Rough figures, taken from calculations and perturbed at random.

The approximate DFT-r2SCAN prediction for the metastable (+3/+2) charge transition level above the VBM of an interstitial O atom neighboring antisite C on the Si sublattice (O_i–C_Si) in 4H-silicon carbide (remark: C_Si–O_i(+3) can rearrange into a lower defect; the host may rearrange around C_Si–O_i(+3); C_Si–O_i can rearrange into a lower defect) is about -0.4 eV.
With approximate DFT-HSE06, the metastable acceptor ionization energy (0/-1) for an interstitial H atom neighboring a Ga vacancy (H_i–V_Ga) in beta-gallium oxide (C2/m, #12) (remark: v_Ga–H_i can rearrange into a lower defect) is 1.24 eV.
The approximate DFT-HSE06 result for the metastable (-1/-2) charge transition level above the VBM of Al replacing Hf neighboring Al replacing Hf (Al_Hf–Al_Hf) in HfO2 (hafnium oxide) (Pca21, #29) is about 1.38 eV.
The approximate DFT-r2SCAN value of the metastable (+2/+1) charge transition level above the VBM for an interstitial H atom neighboring C replacing O (H_i–C_O) in monoclinic zirconia (P21/c, #14) is 1.72 eV.
When a La vacancy neighboring Zr replacing La (V_La–Zr_La) in A-lanthanum oxide is treated with approximate DFT-HSE06, the metastable (-1/-2) charge transition level above the VBM is 0.9 eV.
Question: For an interstitial H atom neighboring an interstitial H atom (H_i–H_i) in rutile titanium dioxide (P42/mnm, #136) (remark: sensitive to the host's soft mode), what is the metastable (+2/+1) charge transition level above the VBM in approximate DFT-HSE06? Answer: 3.1 eV.
The metastable (+1/0) charge transition level above the VBM obtained with approximate DFT-r2SCAN for Al replacing Zn neighboring Al replacing Zn (Al_Zn–Al_Zn) in ZnTe (zinc telluride) is about 1.13 eV.
Approximate DFT-r2SCAN | an interstitial N atom neighboring S replacing C (N_i–S_C) in 4H-silicon carbide (P63mc, #186) | metastable acceptor ionization energy (0/-1) | about 2.31 eV
The metastable (+1/0) charge transition level above the VBM obtained with approximate DFT-HSE06 for B replacing Be neighboring B replacing Be (B_Be–B_Be) in bromellite (beryllium oxide) is about 5.1 eV.
Our approximate PBE0 estimate of the metastable (+1/0) charge transition level above the VBM for Zr replacing In neighboring N replacing O (Zr_In–N_O) in bixbyite indium oxide (Ia-3, #206) is 1.66 eV.
This section concerns Ga replacing Zr neighboring C replacing O (Ga_Zr–C_O) in monoclinic zirconia, whose metastable (+1/0) charge transition level above the VBM in approximate DFT-HSE06 is 3.73 eV.
Property: metastable (+3/+2) charge transition level above the VBM; system: Ga replacing Zr neighboring Cl replacing O (Ga_Zr–Cl_O) in monoclinic zirconia; approximate DFT-HSE06 value: 0.78 eV.
The approximate DFT-r2SCAN value of the metastable acceptor ionization energy (0/-1) for Ta replacing Hf neighboring C replacing O (Ta_Hf–C_O) in HfO2 (hafnium oxide) (Pca21, #29) is 2.01 eV.
